Estimated by a model fitted to DFT

MgO, Mn atom at an interstitial site in the +1 charge state, rock-salt by estimated r2SCAN → migration energy 0.38 eV
Co (space group P63/mmc), interstitial N, hcp by surrogate r2SCAN → rate-limiting migration barrier 1.17 eV